Estimates, from a fitted model

Columns: ML-estimated energy gap [eV]; ML-estimated Debye temperature θ_D [K]
Lu$_4$Sn$_3$S$_{12}$ is 1.7, 257
Lu$_{1.8}$Er$_{0.2}$O$_3$ is 5.6, 387
Bi$_{1.7}$Sb$_{0.3}$Te$_2$S is 0.26, 172
orthorhombic GdFe$_{0.67}$Al$_{0.33}$O$_3$ (Pnma) is 2.4, 493
Cs3Nb3(AlO6)2 is 4.5, 336
LiGaSiSe4 is 3.1, 244
Bi$_3$ClO$_{3.76}$S$_{0.24}$ is 2.6, 197
Ho0.87Ca0.13CrO3 is 3.2, 550